None of the values below was calculated or measured; each is a machine-learned estimate of what the named method would yield. Some random noise has been added.

In surrogate r2SCAN, the dopant segregation energy (best interface site relative to the semiconductor interior, negative if the interface is preferred) associated with the Ga_Si substitutional defect at the interface of Si(001) with an overlayer of Y2Au (remark: an idealized interface) is -1.36 eV.
For reference, the surrogate r2SCAN energy of segregation (dopant at the optimal interface site minus dopant in the semiconductor) for the P_Si substitutional defect at the Ti2In5/Si(111) interface (remark: an idealized interface) is about -0.9 eV.
The interface segregation energy (referenced to the dopant inside the semiconductor, negative if the best interface site attracts it) that surrogate r2SCAN assigns to an interstitial Mn atom at the interface of amorphous Ga2O3 on Si3Ge(001) (remark: an idealized interface; a learned potential made the glass) is 0.07 eV.
Evaluating the segregation energy per dopant atom for the ZrH (relaxed from COD 1540981)/Si(110) heterointerface hosting a single Au interstitial (remark: an idealized interface) with surrogate r2SCAN gives about -3.7 eV.
The table lists the surrogate r2SCAN dopant segregation energy (positive if the dopant prefers the semiconductor interior to every interface site) for a single Mo interstitial at the junction of Ti5Sn3 and Si(111) (remark: an idealized interface) as -3.10 eV.
Applied to an extra Nb atom between lattice sites at the interface of TaMoN on Ge(001) (remark: an idealized interface), surrogate r2SCAN gives the bulk-to-interface transfer energy (dopant energy at the best interface site minus that in the semiconductor) as -3.6 eV.
Result for the Nb interstitial at the junction of Ni3Ge (Cu3Au type) and Si(110) (remark: an idealized interface), surrogate r2SCAN level, interfacial dopant segregation energy: -1.7 eV.
In the surrogate r2SCAN description of Co at an interstitial site sitting between the amorphous Tb2O3 film and the Si(001) surface (remark: an idealized interface; a learned potential made the glass), the energy of segregation (dopant at the optimal interface site minus dopant in the semiconductor) is about -1.1 eV.
Entry for the C interstitial where Lu3Si5 (AlB2 type with ordered vacancies) meets Ge(111) (remark: an idealized interface): surrogate r2SCAN segregation energy (final minus initial energy as the dopant leaves the semiconductor interior for the best interface site) = -3.15 eV.
